Approximate values: calculated results with some random noise added.

The value we adopt for the approximate r2SCAN+rVV10 interfacial work of separation of a P4/mmm Sr2Nb5O9 (001)/F-43m NbFeSb (100) stack (remark: this method failed a lab check: work of separation) is about 1.69 J m⁻².
The short answer is that the approximate r2SCAN peak energy of the highest guest-atom jump for N migration by the vacancy mechanism in ZnS (F-43m, zinc-blende, on S's site, paired with a vacancy of S, charge -1) (remark: The lowest form's or the saddle's largest moves, in the smaller cell and then in HSE06, add up to over 0.8 Å, so HSE06's value is less sure) is 3.21 eV.
Approximate HSE06 migration barrier in the (0 0 1) plane for Ag diffusing interstitially in rhombohedral lithium tantalate (R3c, rhombohedral, +2 charge state, unpaired electrons: 1): about 1.3 eV.
Approximate HSE06 | interstitial H complexed with substitutional S in cubic diamond (carbon) | pair binding energy (neutral defects, energy cost of separating the pair) | about 3.10 eV
For Al diffusing interstitially in zinc-blende indium phosphide (F-43m, cubic, +3 charge state), we find the approximate r2SCAN migration barrier for 3D diffusion to be 1.8 eV.
What does approximate HSE06 give for the pair binding energy (n-type limit, EF = Ec, energy cost of separating the pair) of B on Ga's site next to N on As's site in zinc-blende GaAs (F-43m) (remark: B_Ga–N_As(-2) has rearranged away from the named sites)? about 0.38 eV.
Our approximate HSE06 estimate of the pair binding energy (n-type limit, EF = Ec, energy cost of separating the pair) for Al on Ge's site next to interstitial F in diamond-cubic Ge (Fd-3m) is about 0.51 eV.
The short answer is that the approximate LDA (VASP, on a learned potential's structure, mesh ang: 32) GB segregation energy E_seg per defect for the C-doped Ru (10-11) GB (interstitial site 2) is -1.6 eV.
Next is substitutional Ga on Ge site 1, coordinated by 1 Ti, 2 Ge and 2 Si, in atomic layer 1 of the Si0.5Ge0.5/amorphous Ti0.33(Si,Ge)0.67 interface (sample 4), where approximate r2SCAN (Ansatz, unrelaxed) puts the impurity segregation energy from the bulk at -0.9 eV.
The value we adopt for the approximate HSE06 pair binding energy (C_Si^0 + C_Si^0 + h⁺ → (C_Si-C_Si)^+, energy cost of separating the pair) of a C-on-Si antisite defect complexed with a C-on-Si antisite defect in beta-silicon carbide is 0.15 eV.
Note on N substituting for As or P at the In0.5Ga0.5As/InP(001) interface (0.72×10¹⁴ per cm²): band offset shift (In0.5Ga0.5As − InP) with approximate r2SCAN is -0.02 eV.
Approximate HSE06 | C on O's site next to C on O's site in bixbyite In2O3 (Ia-3) (remark: C_O–C_O(+6) may not be converged; a level of C_O–C_O may be missing) | metastable (6+/5+) charge transition level below the CBM | 1.33 eV
In approximate r2SCAN (VASP, relaxed), the electron injection barrier shift associated with the Ga impurity with 3 germanium and 2 silicon neighbors in a cavity of the amorphous Ti0.50(Si,Ge)0.50 overlayer contacting the Si0.5Ge0.5 substrate (site 1 of sample 15) is -0.2 eV.
If approximate r2SCAN is used for the chlorine interstitial at the interface between Al0.25Ga0.75N and the GaN(0001) substrate (2.85×10¹⁴ per cm²) (remark: a nearly equal site gives another shift), the resulting E_seg (relative to bulk GaN) is about -0.1 eV.
What does approximate r2SCAN+rVV10 give for the interfacial work of separation of a Pm-3n V3Sb (110)/P63/mmc Os (10-11) stack? about 7.02 J m⁻².
The value we adopt for the approximate r2SCAN migration barrier for 3D diffusion of Ga diffusing interstitially in bixbyite yttrium oxide (Ia-3, cubic, +3 charge state) is 1.69 eV.
